Estimated by a model fitted to DFT

1. film of Ir(111) on PdSi(011): ML-predicted r2SCAN+rVV10 (remark: this method has passed no lab check, and failed one on pairs that react) work of separation 3.72 J/m^2
2. trigonal Ta$_2$C(01$\bar{1}$1) on a cubic YPd$_3$(110) substrate: ML-predicted r2SCAN+rVV10 work of separation 3.43 J/m^2
3. L12 VRh$_3$(100) on an orthorhombic perovskite YScO$_3$(001) substrate: ML-predicted r2SCAN+rVV10 (remark: this method failed a lab check: work of separation) work of separation 2.4 J/m^2
4. L12 PaIr$_3$(111) on a tetragonal Ta$_2$Si(112) substrate: ML-predicted r2SCAN+rVV10 work of separation 4.64 J/m^2
5. cubic Pd$_{16}$S$_7$(110) on a fluorite-type DyH$_2$(110) substrate: ML-predicted r2SCAN+rVV10 work of separation 2.69 J/m^2
6. Fd-3m LuIr2(100) on F-43m BAs(110): ML-predicted r2SCAN+rVV10 (remark: this method failed a lab check: work of separation) work of separation 2.62 J/m^2
7. R3m NiS(11-20) on Fd-3m Fe3O4(100): ML-predicted r2SCAN+rVV10 work of separation 1.46 J/m^2
8. Pmmn Ag3Sn(001) on Fm-3m ZrC(100): ML-predicted r2SCAN+rVV10 work of separation 1.61 J/m^2
9. tetragonal Nb$_4$O$_5$(100) on a cubic TiRu(110) substrate: ML-predicted r2SCAN+rVV10 work of separation 3.51 J/m^2
10. trigonal CaMg$_2$Sb$_2$(0001) on a trigonal Mg$_3$Sb$_2$(10$\bar{1}$1) substrate: ML-predicted r2SCAN+rVV10 work of separation 0.95 J/m^2
11. Pnma NiGe(011) on Fm-3m SrCl2(111): ML-predicted r2SCAN+rVV10 (remark: this method failed a lab check: work of separation) work of separation 0.26 J/m^2
12. cubic TiRu(111) on an orthorhombic Ca$_2$SnO$_4$(010) substrate: ML-predicted r2SCAN+rVV10 (remark: this method failed a lab check: work of separation) work of separation 3.34 J/m^2
13. orthorhombic Cr$_3$C$_2$(100) on a perovskite Ti$_3$AlN(110) substrate: ML-predicted r2SCAN+rVV10 work of separation 4.98 J/m^2
14. L12 Ni$_3$Si(110) on an orthorhombic antiperovskite Ca$_3$AsN(100) substrate: ML-predicted r2SCAN+rVV10 (remark: this method failed a lab check: work of separation) work of separation 2.3 J/m^2
15. Im-3m Ta(100) on Pm-3m LaPb3(100): ML-predicted r2SCAN+rVV10 work of separation 2.16 J/m^2
16. hexagonal La(0001) on a body-centered cubic Nb(110) substrate: ML-predicted r2SCAN+rVV10 work of separation 2.73 J/m^2
17. P-3m1 Sc2C(10-10) on P63/mmc Hf3Al3C5(0001): ML-predicted r2SCAN+rVV10 work of separation 2.85 J/m^2
18. cubic NiMnSb(100) on a face-centered cubic Ni(111) substrate: ML-predicted r2SCAN+rVV10 work of separation 3.5 J/m^2
19. P-3m1 NiTe2(0001) on Pnma Sr2Sn(001): ML-predicted r2SCAN+rVV10 (remark: this method failed a lab check: work of separation) work of separation 1.15 J/m^2
20. trigonal Ta$_2$C(0001) on a cubic TiC(100) substrate: ML-predicted r2SCAN+rVV10 work of separation 4.41 J/m^2
21. Pm-3m PrCd(100) on P63/mmc NiSb(10-11): ML-predicted r2SCAN+rVV10 work of separation 3.08 J/m^2
22. I4/mcm Mo5Si3(101) on R-3 MgPdF6(01-12): ML-predicted r2SCAN+rVV10 (remark: this method failed a lab check: work of separation) work of separation 3.75 J/m^2
23. hexagonal NbAu$_2$(11$\bar{2}$0) on a hexagonal YSi$_2$(11$\bar{2}$0) substrate: ML-predicted r2SCAN+rVV10 work of separation 2.64 J/m^2
24. I4/mcm Ir3Si(001) on P63/mmc Ta3AlC2(0001): ML-predicted r2SCAN+rVV10 work of separation 6.77 J/m^2
25. hexagonal Ho(10$\bar{1}$0) on a B2 LiTl(110) substrate: ML-predicted r2SCAN+rVV10 work of separation 1.75 J/m^2
26. orthorhombic Pt$_3$Ge$_2$(100) on a rhombohedral LiPb(11$\bar{2}$0) substrate: ML-predicted r2SCAN+rVV10 work of separation 2.16 J/m^2
27. film of Sn(100) on CaF$_2$(110): ML-predicted r2SCAN+rVV10 (remark: this method failed a lab check: a work of adhesion's change between two substrates) work of separation 0.35 J/m^2
28. hexagonal NbAu$_2$(11$\bar{2}$0) on a B1 NaI(110) substrate: ML-predicted r2SCAN+rVV10 (remark: this method failed a lab check: work of separation) work of separation 0.73 J/m^2
29. cubic Laves phase YRh$_2$(100) on a FeB-type ZrGe(010) substrate: ML-predicted r2SCAN+rVV10 work of separation 3.08 J/m^2
30. film of Tl(0001) on ReB$_2$(11$\bar{2}$0): ML-predicted r2SCAN+rVV10 (remark: this method has passed no lab check, and failed one on pairs that react) work of separation 1.99 J/m^2
31. monoclinic TaSb$_2$(001) on a cubic Mg$_2$Ge(110) substrate: ML-predicted r2SCAN+rVV10 (remark: this method failed a lab check: work of separation) work of separation 1.76 J/m^2
32. hexagonal Ta$_3$AlC$_2$(0001) on an orthorhombic YAlO$_3$(001) substrate: ML-predicted r2SCAN+rVV10 (remark: this method failed a lab check: work of separation) work of separation 2.3 J/m^2